Estimates, from a fitted model

# ML-estimated elastic stiffness c_44 [GPa]; ML-estimated hardness [GPa]; ML-estimated modulus of rigidity [GPa]; ML-estimated Debye characteristic temperature [kelvin]; ML-estimated Young's modulus [gigapascals]
Si₃O₅: 19.1 11.7 31.6 488 77
F6PRb: 5.1 1.13 7.1 202 17.3
Sn₀.₉Si₀.₁: 26.8 1.63 21.5 207 57
GdNa₂Cl₄I: 8.0 0.87 9.2 188 23.7
Sc2Pt2O7: 103 13.7 95 473 249
La₄Ge₅C₂: 40.8 4.04 43.5 295 110
Si0.42Ni0.58: 79 9.0 79 485 217
Ta₀.₉₆Nb₀.₀₄: 80 1.24 68 255 180
RhLa: 25.9 1.82 20.2 181 57
Zr₀.₇Hf₀.₃C: 168 24.6 173 648 409
Te₃GaFe: 14.3 1.89 17.9 187 45.6
Ta₀.₃W₀.₇: 121 6.5 126 340 329
KCl0.46Br0.54: 5.9 0.080 8.5 193 21.3
Mg2LuCo2C: 43.6 6.2 53 350 137
Os0.69Cu0.31: 140 5.3 142 386 363
Cs₂Sn₀.₉₈Te₀.₀₂Cl₆: 6.4 0.74 5.3 130 13.1
PrLiH₄ (P6̄): 38.7 3.87 40.5 465 95
Co₀.₉₂Zn₀.₀₈O: 73 6.2 66 494 171
KTaCl6 (Fm-3m): 3.81 0.90 5.1 133 13.3
SiW₅C₂: 142 14.8 141 392 371
CeLiO₂ (I4₁/amd): 51 6.1 53 419 138
KCl0.41Br0.59: 5.9 0.082 8.4 190 21.0
As₀.₁₅Pd₀.₈₅: 46.0 2.79 37.8 243 111
K2SBr6: 9.4 0.84 7.8 150 19.8
rubidium strontium fluoride: 16.3 0.87 21.8 295 55
AgCsI₂: 3.99 0.343 5.5 98.9 15.0
WRb₃Cl₇: 7.7 0.96 6.9 152 17.5
Au₀.₃₄Fe₀.₆₆: 74 2.79 51 270 138
Cs₂H₂OsBr₈: 4.94 0.84 4.40 104 11.6
rubidium hexabromoplatinate: 8.4 0.85 7.0 124 17.8
Ba₃Te₂Zn₃O₁₂ (I4₁32): 44.6 5.7 40.6 346 107
terbium ruthenate: 94 14.5 84 475 220